Estimated by a model fitted to DFT

At the ML-r2SCAN+rVV10 level, a Ce(111)/YAlO₃(010) (orthorhombic perovskite type) stack (remark: this method failed a lab check: a work of adhesion's change between two substrates) shows an ideal work of separation of 2.99 J/m².
According to ML-r2SCAN+rVV10, P6/mmm HfB₂(0001)/P4₂/mnm Ti₂N(210) has an ideal work of separation of 6.59 J/m².
At the ML-r2SCAN+rVV10 level, P6₃/mmc Co(10-10)/Cmcm TiSi₂(010) shows an ideal work of separation of 4.6 J/m².
At the ML-r2SCAN+rVV10 level, Fm-3m Co₂FeAl(100)/R-3m PtTe(0001) shows an ideal work of separation of 2.16 J/m².
According to ML-r2SCAN+rVV10, P4/mbm Nb₃Si₂(100)/I4₁md NbAs(103) has an ideal work of separation of 2.88 J/m².
At the ML-r2SCAN+rVV10 level, a La(111)/LaInO₃(010) (orthorhombic perovskite type) stack (remark: this method failed a lab check: a work of adhesion's change between two substrates) shows an ideal work of separation of 3.94 J/m².
At the ML-r2SCAN+rVV10 level, a Pb(001)/WSi₂(001) (molybdenum disilicide type) stack (remark: this method has passed no lab check, and failed one on pairs that react) shows an ideal work of separation of 1.5 J/m².
At the ML-r2SCAN+rVV10 level, Fm-3m Pt(111)/Fd-3m PrPt₂(100) shows an ideal work of separation of 3.95 J/m².